# Output of a DFT surrogate for known or invented materials

1. GaInBi2 (R3m): ML-r2SCAN+rVV10 predicted band gap with spin-orbit coupling 0.0 eV
2. dipotassium terephthalate (P2₁/c, no. 14): ML-r2SCAN+rVV10 Debye temperature 319 K
3. SrZr4Se8 (R-3m): ML-r2SCAN+rVV10 resistivity times mean free path along best axis 21 ×10⁻¹⁶ Ω m²
4. Nb(110) on a rock salt-type MgO(001) substrate: ML-r2SCAN+rVV10 spacing 2.6 Å